Surrogate-model predictions for known or invented materials (not calculations)

1. ClFe2H6LiSe6 (P6_3/mcm, No. 193): ML-HSE06 hybrid DFT electronic permittivity 5.80
2. LaMg2Sr (Cmcm, No. 63), V(Mg)^×, Mg-rich chemical potentials: ML-r2SCAN meta-GGA defect formation energy 0.97 eV
3. amorphous Co86B11Ni3 alloy: ML-r2SCAN meta-GGA (remark: a learned potential made the glass) formation energy 0.08 eV/atom
4. HfO2 with a Co3Zr overlayer, with 7 interfacial O atoms per nm²: ML-r2SCAN meta-GGA (remark: a learned potential made the glass) unrelaxed work of separation 3.45 J/m²